Formula	Symmetry	Functional	Result
RbPrMgTe3	Cmcm	ML-DFT-r2SCAN	r2SCAN-calculated ε_inf 5.59
Li5MgInIr2Se8	P4mm	ML-HSEsol	optical permittivity ε_opt 7.71
Sc3CrSiGe2O12	P1	ML-DFT-r2SCAN	optical permittivity ε_opt 4.17
Ca3Tm2O5Cl2	I4/mmm	ML-DFT-r2SCAN	optical permittivity ε_opt 3.40
Y8In8S21O3	Pm	ML-DFT-HSE06	optical permittivity ε_opt 5.73
PrGaN2	P212121	ML-DFT-r2SCAN	optical permittivity ε_opt 7.27
Ti3Y5O15	P1	ML-DFT-r2SCAN	r2SCAN-calculated ε_inf 4.93
BiFeO3 (bismuth ferrite)	R3c	ML-HSE06, on the structure from r2SCAN	optical permittivity ε_opt 6.34
Cd3Sc2N4	P-3m1	ML-DFT-HSE06	optical permittivity ε_opt 8.7
MgCa3SiN4	P3m1	ML-DFT-r2SCAN	r2SCAN-calculated ε_inf 4.97
BaCdS2	P42/ncm	ML-DFT-r2SCAN	r2SCAN-calculated ε_inf 5.47
CaY2SnS6	R3	ML-DFT-r2SCAN	optical permittivity ε_opt 6.14
Tl8ICl7	P-3m1	ML-DFT-HSE06	optical permittivity ε_opt 4.42
CaCo2F10	Pc	ML-DFT-HSE06	optical permittivity ε_opt 2.60
Sr4Nb2O9	Pmm2	ML-DFT-r2SCAN	optical permittivity ε_opt 3.85
AlInGa6O12	P2/m	ML-DFT-r2SCAN	r2SCAN-calculated ε_inf 3.65